Estimated by a model fitted to DFT

When a P–Si defect pair (PO–SiSc) in cubic scandium sesquioxide [Ia-3] is calculated with surrogate HSE06, the binding energy E_b (neutral defects, isolated defects minus complex) is 4.25 eV.
When Mn on Hf's site next to Na on Hf's site in monoclinic HfO2 [P21/c] is calculated with ML-predicted HSE06, the binding energy E_b (Mn_Hf^• + Na_Hf′ -> (Mn_Hf–Na_Hf)^×, isolated defects minus complex) is 0.92 eV.
When Sc on In's site next to interstitial Cl in zinc-blende InP [F-43m] is calculated with ML-predicted HSE06, the binding energy E_b (Sc_In^× + Cl_i^• -> (Sc_In–Cl_i)^•, isolated defects minus complex) is 0.39 eV.
We ran ML-HSE06 on Ti incorporated on the Ga sublattice next to interstitial vanadium in indium gallium zinc oxide [P2/m] (atomically ordered alloy) and found that its binding energy E_b (Ti_Ga^• + vanadium_i^••• -> (Ti_Ga–vanadium_i)^••••, isolated defects minus complex) is -0.96 eV.
We ran ML-estimated HSE06 on a Ga–Y defect pair (GaO–YCu) in red copper oxide [Pn-3m] and found that its binding energy E_b (Ga_O′ + Y_Cu^• -> (Ga_O–Y_Cu)^×, isolated defects minus complex) is 1.16 eV.
We ran estimated HSE06 on a Sr–F defect pair (Sr_Ge–F_i) in diamond-cubic germanium and found that its binding energy E_b (Sr_Ge^× + F_i^• -> (Sr_Ge–F_i)^•, isolated defects minus complex) is 1.26 eV.
We ran ML-HSE06 on a Cu–Lu defect pair (CuGa–LuIn) in CuAu-type In0.5Ga0.5As (atomically ordered alloy) and found that its binding energy E_b (Cu_Ga′′ + Lu_In^× -> (Cu_Ga–Lu_In)′′, isolated defects minus complex) is -0.02 eV.
When Al on Si's site next to Ga on Si's site in beta-Si3N4 [P63/m] is calculated with ML-estimated HSE06, the binding energy E_b (Fermi level at the conduction band minimum, isolated defects minus complex) is -0.74 eV.
When Cl on O's site next to W on Ge's site in alpha-quartz GeO2 [P3121] is calculated with ML-HSE06, the binding energy E_b (Cl_O^× + W_Ge^× + e⁻ -> (Cl_O–W_Ge)′, isolated defects minus complex) is 0.68 eV.
When a vacancy–F defect pair (V_O–F_i) in low quartz (silicon(IV) oxide) is calculated with estimated HSE06, the binding energy E_b (neutral defects, isolated defects minus complex) is 3.03 eV.
We ran ML-predicted HSE06 on a Ge–F defect pair (Ge_Ga–F_i) in beta-gallium sesquioxide [C2/m] and found that its binding energy E_b (Fermi level at the host's own trapped hole's level, isolated defects minus complex) is -0.4 eV.
When an Ag–N defect pair (AgSi–NSi) in elemental silicon-I is calculated with ML-predicted HSE06, the binding energy E_b (Fermi level at the conduction band minimum, isolated defects minus complex) is 1.75 eV.
When a Mg–Be defect pair (Mg_Be–Be_i) in wurtzite beryllium monoxide [P6_3mc] is calculated with ML-estimated HSE06, the binding energy E_b (Mg_Be^× + Be_i^× -> (Mg_Be–Be_i)^×, isolated defects minus complex) is 1.05 eV.
When a B–F defect pair (BSi–FN) in sinoite (disilicon dinitride oxide) is calculated with surrogate HSE06, the binding energy E_b (B_Si′ + F_N^•• -> (B_Si–F_N)^•, isolated defects minus complex) is 3.68 eV.
We ran ML-predicted HSE06 on a La–Te defect pair (LaIn–TeO) in bixbyite diindium trioxide [Ia-3] and found that its binding energy E_b (La_In^× + Te_O^•••••• -> (La_In–Te_O)^••••••, isolated defects minus complex) is 0.46 eV.
When a P–Sb defect pair (PC–SbC) in diamond (carbon) is calculated with surrogate HSE06, the binding energy E_b (P_C^× + Sb_C^• + e⁻ -> (P_C–Sb_C)^×, isolated defects minus complex) is 0.36 eV.
When Be on Ga's site next to interstitial Co in wurtzite GaN [P63mc] is calculated with surrogate HSE06, the binding energy E_b (Be_Ga′ + Co_i^• -> (Be_Ga–Co_i)^×, isolated defects minus complex) is 1.15 eV.
We ran ML-predicted HSE06 on a Si–Ta defect pair (SiB–TaB) in h-boron nitride and found that its binding energy E_b (Si_B′ + Ta_B^× -> (Si_B–Ta_B)′, isolated defects minus complex) is 1.46 eV.
We ran surrogate HSE06 on a Na–F defect pair (Na_Si–F_i) in hafnium(IV) silicate [I4_1/amd] and found that its binding energy E_b (Na_Si′′′ + F_i′ -> (Na_Si–F_i)′′′′, isolated defects minus complex) is -0.47 eV.
We ran surrogate HSE06 on a Li–Y defect pair (LiZr–YHf) in ordered Hf0.5Zr0.5O2 [Pc] (atomically ordered alloy) and found that its binding energy E_b (Fermi level in the middle of the gap, isolated defects minus complex) is -0.33 eV.
When a P–N defect pair (P_La–N_i) in hexagonal lanthanum sesquioxide [P-3m1] is calculated with surrogate HSE06, the binding energy E_b (P_La^•• + N_i^• -> (P_La–N_i)^•••, isolated defects minus complex) is 0.68 eV.
We ran surrogate HSE06 on Si incorporated on the Zn sublattice next to interstitial vanadium in B4 zinc monoxide and found that its binding energy E_b (Si_Zn^•• + vanadium_i^•• -> (Si_Zn–vanadium_i)^••••, isolated defects minus complex) is -1.6 eV.
When a Zr–Na defect pair (Zr_Ga–Na_i) in zinc-blende gallium monoarsenide is calculated with estimated HSE06, the binding energy E_b (Zr_Ga^• + Na_i^• -> (Zr_Ga–Na_i)^••, isolated defects minus complex) is -0.24 eV.
When an Al–Cr defect pair (Al_i–Cr_i) in wurtzite aluminium nitride is calculated with ML-predicted HSE06, the binding energy E_b (Fermi level at the conduction band minimum, isolated defects minus complex) is 1.77 eV.